Predictions of a model fitted to DFT for possibly hypothetical materials (not simulated directly):

* amorphous AlAsTe (atomic ratio Al:As:Te = 10:18:72): an ML model of a learned potential mass density 5.36 g/cm3